Estimates from a network trained on simulations for materials that may not exist:

At the ML-r2SCAN+rVV10 and r2SCAN level, tetragonal Ag₂MgGeSe₄ in No. 121 shows an effective e_33 along the optimum direction of 0.24 C/m2.

According to ML-DFT (r2SCAN), trigonal Sc₆MgSi₂S₁₄ in No. 143 has an effective e_33 along the optimum direction of 1.55 C/m2.

At the ML-r2SCAN+rVV10 and r2SCAN level, rhombohedral As₂TeS₂ in No. 160 shows an effective e_33 along the optimum direction of 2.84 C/m2.

At the ML-DFT (r2SCAN) level, tetragonal Ag₂MgGeS₄ in No. 121 shows an effective e_33 along the optimum direction of 0.32 C/m2.

According to ML-DFT (r2SCAN), monoclinic KHTeOF₄ in No. 4 has an effective e_33 along the optimum direction of 0.18 C/m2.

According to ML-DFT (r2SCAN), orthorhombic Ca₂BiAlS₅ (calcium bismuth aluminum sulfide) in No. 36 has an effective e_33 along the optimum direction of 0.73 C/m2.

At the ML-r2SCAN+rVV10 and r2SCAN level, tetragonal LiYTe₂ (lithium yttrium telluride) in No. 122 shows an effective e_33 along the optimum direction of 0.10 C/m2.

According to ML-DFT (r2SCAN), orthorhombic SrGa₄S₇ (strontium gallium sulfide) in No. 31 has an effective e_33 along the optimum direction of 0.29 C/m2.